In place of calculations or measurements, all entries below give a machine-learned model's estimate of what the named method would yield. Some random noise has been added.

For Sn occupying one Si site at the plane of contact between TiNi (relaxed from COD 9010010) and SiGe (110) (remark: an idealized interface), the estimated r2SCAN segregation energy per dopant atom is about -0.55 eV.
Note on an interstitial Na atom held at a monovacancy with three Zn substituted in its first shell in diamond-cubic Ge (Fd-3m) (remark: all defects neutral): binding energy of the added interstitial with estimated HSE06 is about 2.3 eV.
The predicted E_bind (neutral defects, positive if bound) for interstitial Mn next to interstitial Sc in diamond cubic Si (Fd-3m), using estimated HSE06, is 1.13 eV.
The value we adopt for the estimated HSE06 neutral-interstitial binding energy of α-Ge containing a single C interstitial attached to a dopant-vacancy complex of composition Mg3V is 3.5 eV.
For NiSi2 (110) coated with V (110), with 9.8 atoms of C per square nanometre at the boundary (remark: not checked against measurements), estimated r2SCAN gives the relaxed work of separation (cost per unit area of detaching the film, with the impurity on the more favourable face) as about 2.8 J/m^2.
The complex binding energy (neutral defects, energy cost of separating the pair) obtained with estimated HSE06 for selenium incorporated on the nitrogen sublattice next to an interstitial manganese atom in zinc-blende BN is 0.5 eV.
We report the estimated HSE06 E<sub>b</sub> for neutral defects (positive means attraction) for Br on C's site next to H on C's site in 4H-SiC (P63mc) as about 3.5 eV.
Entry for an interstitial Zn atom attached to the vacancy-centred Zn3V cluster in Si (remark: all defects neutral): estimated HSE06 stepwise interstitial binding energy = about 3.05 eV.
Estimated relaxed work of separation for the interface between Sn (100) and NbO (110) containing 1.2e15 atoms/cm² of Ti (remark: not checked against measurements) (estimated r2SCAN): about 2.37 J/m^2.
